Neural-network predictions for real and hypothetical materials (not first-principles results).

Calculations on intermetallic Pt$_5$SnGa$_2$ [Cmmm, orthorhombic] with ML-r²SCAN yield an elastic constant (C44) of 56.9 GPa. With ML-r²SCAN, we obtain for strontium gold fluoride (SrAu$_2$F$_8$) [I-42m, tetragonal] an estimated least direct gap with spin-orbit coupling of 2.81 eV. With ML-r2SCAN+rVV10, we obtain for C$_{14}$H$_{16}$O [P-1, triclinic] a hydrostatic bulk modulus of 11 GPa. With ML-r2SCAN shifted to the HSE06 gap, we obtain for FeAl$_2$S$_4$ (iron thioaluminate) [Fd-3m, cubic] a refractive index at long wavelengths of 2.36.